Surrogate-model predictions

formula & symmetry & case & method & remark & result \\
\hline
cubic tantalum monocarbide (TaC) & Fm-3m, no. 225 & vacancy-mediated phosphorus diffusion on the tantalum sublattice, rock-salt & ML-estimated r²SCAN & - & migration barrier 4.46 eV \\
rutile titania & P4$_2$/mnm, no. 136 & arsenic atom occupying an oxygen lattice site next to an interstitial vanadium atom & ML-estimated HSE & - & E$_{bind}$ ($\mathrm{As_{O}}$′ + $\mathrm{vanadium_{i}}^{•}$ -> ($\mathrm{As_{O}}$–$\mathrm{vanadium_{i}}$)$^{×}$, positive means attraction) 0.61 eV \\
cubic carbon (C) & Fd-3m, no. 227 & arsenic diffusing interstitially, diamond-cubic, neutral & surrogate HSE & - & migration barrier 3.08 eV \\
monoclinic ordered Hf$_{0.5}$Zr$_{0.5}$O$_2$ & Pc, no. 7 & germanium atom occupying a hafnium lattice site next to a sulfur atom occupying an oxygen lattice site, alloy with ordered site occupancy & surrogate HSE & - & E$_{bind}$ (neutral defects, positive means attraction) 1.38 eV \\
monoclinic hafnia & - & interstitial carbon atom next to an interstitial hydrogen atom & surrogate HSE & - & E$_{bind}$ (Fermi level in the middle of the gap, positive means attraction) 0.54 eV \\
silicon (Si) & - & aluminum diffusing interstitially, +3 charge state & surrogate HSE & - & migration barrier 1 eV \\
cubic yttria & - & scandium atom occupying an yttrium lattice site next to an interstitial chlorine atom & estimated HSE & - & E$_{bind}$ ($\mathrm{Sc_{Y}}$′ + $\mathrm{Cl_{i}}$′ -> ($\mathrm{Sc_{Y}}$–$\mathrm{Cl_{i}}$)′′, positive means attraction) 0.15 eV \\
aluminum nitride (AlN) & - & carbon atom occupying a nitrogen lattice site next to an iron atom occupying an aluminum lattice site & ML-HSE & shallow levels aren't counted & donor ionization energy (+1/0) 4.9 eV \\
monoclinic IGZO (InGaZnO$_4$) & P2/m, no. 10 & tin atom occupying a zinc lattice site next to a zinc monovacancy, alloy with ordered site occupancy & ML-predicted HSE & shallow levels aren't counted & charge-state transition level (+1/0) referenced to the VBM 0.62 eV \\
beta-silicon nitride & - & selenium atom occupying a nitrogen lattice site next to a silicon monovacancy & ML-estimated HSE & - & E$_{bind}$ ($\mathrm{Se_{N}}^{•}$ + $\mathrm{V_{Si}}$′′′ -> ($\mathrm{Se_{N}}$–$\mathrm{V_{Si}}$)′′, positive means attraction) 4.32 eV \\
gallium antimonide (GaSb) & - & vacancy-mediated copper diffusion on the gallium sublattice, +1 charge state & ML-predicted HSE & - & migration barrier 1.37 eV \\
4H-SiC & P63mc & Mo on Si's site next to Se on Si's site & estimated HSE & - & E$_{bind}$ (neutral defects, positive means attraction) 0.61 eV \\
beta-gallium(III) oxide & C2/m, no. 12 & carbon atom occupying an oxygen lattice site next to a strontium atom occupying a gallium lattice site & estimated HSE & shallow levels aren't counted & acceptor ionization energy (0/−1) 3.48 eV \\
orthorhombic yttrium trifluoride (YF$_3$) & Pnma, no. 62 & chromium diffusing interstitially, orthorhombic, neutral & ML-r²SCAN & - & migration barrier 0.82 eV \\
magnesia (MgO) & - & fluorine atom occupying an oxygen lattice site next to a magnesium monovacancy & estimated HSE & - & E$_{bind}$ ($\mathrm{F_{O}}^{•}$ + $\mathrm{V_{Mg}}^{×}$ -> ($\mathrm{F_{O}}$–$\mathrm{V_{Mg}}$)$^{•}$, positive means attraction) 0.62 eV \\
sphalerite (zinc sulphide) & - & barium atom occupying a zinc lattice site next to a scandium atom occupying a zinc lattice site & estimated HSE & - & E$_{bind}$ ($\mathrm{Ba_{Zn}}^{×}$ + $\mathrm{Sc_{Zn}}$′ -> ($\mathrm{Ba_{Zn}}$–$\mathrm{Sc_{Zn}}$)′, positive means attraction) 0.12 eV \\
bixbyite In2O3 & Ia-3 & interstitial Ni next to interstitial O & ML-predicted HSE & shallow levels aren't counted & charge-state transition level (+2/0) referenced to the VBM 1.61 eV \\
argutite (germania) & - & arsenic atom occupying an oxygen lattice site next to a gallium atom occupying a germanium lattice site & estimated HSE & - & E$_{bind}$ (neutral defects, positive means attraction) 1.91 eV \\
gallium(III) phosphide (GaP) & - & cadmium atom occupying a gallium lattice site next to an yttrium atom occupying a gallium lattice site & surrogate HSE & shallow levels aren't counted & acceptor ionization energy (0/−1) 0.1 eV \\
α-quartz SiO2 & P3221 & Sn on Si's site next to Te on O's site & ML-HSE & - & E$_{bind}$ (Fermi level at the conduction band minimum, positive means attraction) 0.96 eV \\
gallium(III) nitride (GaN) & - & iodine diffusing interstitially, +1 charge state & estimated HSE & - & migration barrier 1.25 eV \\
cubic scandia & Ia-3, no. 206 & lithium atom occupying a scandium lattice site next to an interstitial nitrogen atom & ML-HSE & shallow levels aren't counted & charge-state transition level (−4/−5) referenced to the VBM 5.04 eV \\
zinc-blende ZnSe & F-43m & C on Se's site next to interstitial H & ML-predicted HSE & - & E$_{bind}$ ($\mathrm{C_{Se}}$′ + $\mathrm{H_{i}}^{•}$ -> ($\mathrm{C_{Se}}$–$\mathrm{H_{i}}$)$^{×}$, positive means attraction) 1.87 eV \\
alpha-aluminum oxide & R-3c, no. 167 & lithium atom occupying an aluminum lattice site next to an interstitial nitrogen atom & surrogate HSE & - & E$_{bind}$ ($\mathrm{Li_{Al}}$′′ + $\mathrm{N_{i}}^{••}$ -> ($\mathrm{Li_{Al}}$–$\mathrm{N_{i}}$)$^{×}$, positive means attraction) 2.87 eV \\
zinc(II) oxide (ZnO) & - & sulfur atom occupying an oxygen lattice site next to a selenium atom occupying an oxygen lattice site & ML-HSE & - & E$_{bind}$ ($\mathrm{S_{O}}^{×}$ + $\mathrm{Se_{O}}^{••}$ -> ($\mathrm{S_{O}}$–$\mathrm{Se_{O}}$)$^{••}$, positive means attraction) 0.64 eV \\
cuprite (copper(I) oxide) & - & carbon atom occupying an oxygen lattice site next to a tin atom occupying a copper lattice site & surrogate HSE & - & E$_{bind}$ (neutral defects, positive means attraction) 2.15 eV \\
tetragonal stannous oxide (SnO) & P4/nmm, no. 129 & iron diffusing interstitially, tetragonal, +1 charge state & ML-HSE & - & migration barrier 0.47 eV \\
hafnon (hafnium orthosilicate) & - & magnesium atom occupying a silicon lattice site next to a tantalum atom occupying a silicon lattice site & ML-predicted HSE & - & E$_{bind}$ ($\mathrm{Mg_{Si}}$′ + $\mathrm{Ta_{Si}}^{•}$ -> ($\mathrm{Mg_{Si}}$–$\mathrm{Ta_{Si}}$)$^{×}$, positive means attraction) 0.58 eV \\
tetragonal stannic oxide (SnO$_2$) & P4$_2$/mnm, no. 136 & vacancy-mediated tellurium diffusion on the oxygen sublattice, rutile, +2 charge state & surrogate HSE & - & migration barrier 2.7 eV \\
cubic calcium fluoride (CaF$_2$) & Fm-3m, no. 225 & tungsten atom occupying a calcium lattice site next to an interstitial hydrogen atom & estimated HSE & - & E$_{bind}$ ($\mathrm{W_{Ca}}$′′ + $\mathrm{H_{i}}$′ -> ($\mathrm{W_{Ca}}$–$\mathrm{H_{i}}$)′′′, positive means attraction) 0.21 eV \\
iridium (Ir) & - & vacancy-mediated indium diffusion on the iridium sublattice & estimated r²SCAN & - & migration barrier 2.63 eV \\
zinc-blende SiGe & F-43m & C on Si's site next to interstitial Li, an ordered alloy & ML-HSE & - & E$_{bind}$ (neutral defects, positive means attraction) -0.06 eV \\